{"compound": "amorphous Ge18Sb24Te58", "method": "ML-r2SCAN+D3", "remark": "a learned potential made the glass", "energy of formation (E_form) [eV per atom]": 0.0}
{"compound": "a-Si0.64Ta0.3Ga0.06O2.12", "method": "ML-r²SCAN", "remark": "a learned potential made the glass", "energy of formation (E_form) [eV per atom]": -2.9}
{"compound": "amorphous Ge71Y29 oxynitride with 12% N", "method": "ML-r²SCAN", "remark": "a learned potential made the glass", "energy of formation (E_form) [eV per atom]": -2.3}
{"compound": "amorphous Sb35Ga20S45", "method": "ML-r2SCAN+D3", "remark": "a learned potential made the glass", "energy of formation (E_form) [eV per atom]": -0.4}
{"compound": "a-Si0.6Sc0.23Al0.1Y0.07O1.8", "method": "ML-r²SCAN", "remark": "a learned potential made the glass", "energy of formation (E_form) [eV per atom]": -3.2}
{"compound": "a-Si0.55Sb0.45", "method": "ML-r2SCAN+D3", "remark": "a learned potential made the glass", "energy of formation (E_form) [eV per atom]": -0.1}
{"compound": "a-Se0.77Ge0.18Si0.05", "method": "ML-r2SCAN+D3", "remark": "a learned potential made the glass", "energy of formation (E_form) [eV per atom]": -0.1}
{"compound": "amorphous As96Sr4 oxynitride with 12% N", "method": "ML-r²SCAN", "remark": "a learned potential made the glass", "energy of formation (E_form) [eV per atom]": -1.7}